Machine-learning estimates, not calculations

Formula & Functional & Remark & Work of separation [J/m²] \\
\hline
P63/mmc Ru2B3(10-11) on Fm-3m LaSe(100) & ML-r2SCAN+rVV10 & - & 2.2 \\
TbZn(110) [Pm-3m] on top of Ba3In2O6(001) [I4/mmm] & ML-r2SCAN+rVV10 & this method failed a lab check: work of separation & 1.79 \\
LaBi(100) [Fm-3m] on top of MoGe2(100) [Pnma] & ML-r2SCAN+rVV10 & - & 1.5 \\
TiAl-ended Ti3AlC(001) (antiperovskite type) with a Pt(001) overlayer & ML-r2SCAN+rVV10 & this method has passed no lab check, and failed one on pairs that react & 5.28 \\
SrZrO3(101) [Pnma] on top of Sr3Sn2O7(100) [Cmcm] & ML-r2SCAN+rVV10 & - & 2.71 \\
ZrIr3(111) [Pm-3m] on top of Cs2O(0001) [R-3m] & ML-r2SCAN+rVV10 & this method failed a lab check: work of separation & 0.69 \\
Na(110) on PdSi(111) (MnP structure) & ML-r2SCAN+rVV10 & this method has passed no lab check, and failed one on pairs that react & 1.44 \\
RbN3(001) [I4/mcm] on top of NaCl(100) [Fm-3m] & ML-r2SCAN+rVV10 & - & 0.28 \\
Ru(0001) [P6_3/mmc] on top of ThTe(111) [Pm-3m] & ML-r2SCAN+rVV10 & - & 3.41 \\
TiB2(10-12) [P6/mmm] on top of Ba2In2O5(100) [Ima2] & ML-r2SCAN+rVV10 & this method failed a lab check: work of separation & 4.99 \\
W(110) [Pm-3n] on top of K2S3(010) [Cmc2_1] & ML-r2SCAN+rVV10 & this method failed a lab check: work of separation & 3.25 \\
Fm-3m Pt(100) on I41/a SrMoO4(001) & ML-r2SCAN+rVV10 & this method failed a lab check: work of separation & 0.9 \\
RuAl(110) on CaTiO3(001) (orthorhombic perovskite structure) & ML-r2SCAN+rVV10 & this method failed a lab check: a work of adhesion's change between two substrates & 1.48 \\
BaPd(010) [Cmcm] on top of ScB2(0001) [P6/mmm] & ML-r2SCAN+rVV10 & - & 2.04 \\
PrHg(100) [Pm-3m] on top of Si(111) [Fd-3m] & ML-r2SCAN+rVV10 & this method failed a lab check: work of separation & 2.8 \\
FePd(101) [P4/mmm] on top of ScNbO4(010) [P2/c] & ML-r2SCAN+rVV10 & this method failed a lab check: work of separation & 0.94 \\
Ge4As2Te7(0001) [R-3m] on top of Cs2PtCl6(111) [Fm-3m] & ML-r2SCAN+rVV10 & - & 0.24 \\
Ti2N(101) (anti-rutile type) with an Au(001) overlayer & ML-r2SCAN+rVV10 & this method has passed no lab check, and failed one on pairs that react & 3.2 \\
BiFeO3(11-20) [R3c] on top of Cu3TaS4(110) [P-43m] & ML-r2SCAN+rVV10 & - & 1.01 \\
Ti3Al(10-10) [P6_3/mmc] on top of CuAl2(110) [I4/mcm] & ML-r2SCAN+rVV10 & - & 3.42 \\
Pt2B(0001) [P6_3/mmc] on top of NiSi3P4(100) [I-42m] & ML-r2SCAN+rVV10 & this method failed a lab check: work of separation & 2.65 \\
SrCO3(101) [Pnma] on top of BeS(110) [F-43m] & ML-r2SCAN+rVV10 & - & 0.65 \\
B6P(10-11) [R-3m] on top of ZnPtF6(01-12) [R-3] & ML-r2SCAN+rVV10 & - & 2.2 \\
Rb2Se3(010) [Cmc2_1] on top of MgS(100) [Fm-3m] & ML-r2SCAN+rVV10 & - & 0.3 \\
Au(111) [Fm-3m] on top of YNiSb(110) [F-43m] & ML-r2SCAN+rVV10 & this method failed a lab check: work of separation & 2.21 \\
N-ended MoN(11−20) (δ-MoN type) with a Hf(0001) overlayer & ML-r2SCAN+rVV10 & this method has passed no lab check, and failed one on pairs that react & 4.54 \\
Dy(0001) [P6_3/mmc] on top of Al2O3(0001) [R-3c] & ML-r2SCAN+rVV10 & this method failed a lab check: work of separation & 2.11 \\
Sn(100) [I4_1/amd] on top of SrGa4(103) [I4/mmm] & ML-r2SCAN+rVV10 & - & 1.11 \\
P42/mnm MgF2(100) on C2/m Ga4GeO8(001) & ML-r2SCAN+rVV10 & - & 1.13 \\
TiSi(210) [Pnma] on top of Cd(10-11) [P6_3/mmc] & ML-r2SCAN+rVV10 & - & 1.71 \\
PdSi(011) (MnP type) with a NiAl(110) overlayer & ML-r2SCAN+rVV10 & this method has passed no lab check, and failed one on pairs that react & 2.49 \\
P63/mmc AgCoO2(0001) on Pnma ScAlO3(110) & ML-r2SCAN+rVV10 & - & 1.46 \\